# Learned estimates of DFT results for possibly hypothetical materials (not simulated directly)

Compound	Space group	System	Method	Remark	Result
HfSi2/Ge(111)	-	-	ML-r2SCAN with HSE06 band edges	this method failed a lab check	n-type barrier height 0.52 eV
Zn0.1875Cd0.8125Se/AlAs grown on GaSb(001)	-	-	ML-HSE06 + spin-orbit coupling	this method failed a lab check	barrier height for electrons going from Zn0.1875Cd0.8125Se to AlAs 0.59 eV
Hf2TaAlC2	#194	(10-10) slab	ML-RPBE	-	DFT-RPBE NH adsorption energy -1.30 eV
Ba3H4O	#83	-	ML-r2SCAN+rVV10	-	predicted bandgap 2.71 eV
Au5Ge4In	#83	-	ML-DFT (r2SCAN)	-	plasma energy ħω_p 5.92 eV
amorphous Zr30S54Te16	-	-	ML-r2SCAN+rVV10	a learned potential made the glass	per-atom formation energy -1.18 eV/atom
Li4Y3ScTe7S	#156	-	ML-r2SCAN+rVV10	-	B_0 35.1 GPa
monolayer BiOBr on TiC(100)	-	-	ML-r2SCAN+rVV10	-	unrelaxed work of separation W_sep 0.33 J/m^2
Ca10(PO4)6Se	#147	-	ML-DFT (r2SCAN)	-	B_0 90 GPa
Cu3Au(111)–ZrO2(111) (baddeleyite type) interface	-	-	ML-r2SCAN+rVV10 with HSE06 band edges	-	n-type barrier height 1.46 eV
Au (gold)	#225	dilute Ti dopant	ML-DFT (r2SCAN)	-	heat of solution ΔH_sol from the pure element -1.16 eV
KTlNiF6	#11	-	ML-r2SCAN+U and HSE06	-	ε(0) 7.7
Xe(100) on CdTe(111)B, fit 3	-	-	ML-r2SCAN+rVV10 with HSE06 band edges	-	barrier height for holes going from Xe to CdTe -3.04 eV
melt-quenched amorphous Si40Ge16Se44	-	-	ML-r2SCAN+rVV10	a learned potential made the glass	per-atom formation energy -0.15 eV/atom
Cs2HfW3O12	#5	at 300 K	ML-DFT (r2SCAN)	-	lattice contribution to thermal conductivity in the isotopically pure limit 1.59 W m⁻¹ K⁻¹
Na3CuGe2O9	P-3m1	-	ML-hybrid DFT (HSE06)	-	predicted bandgap 0.93 eV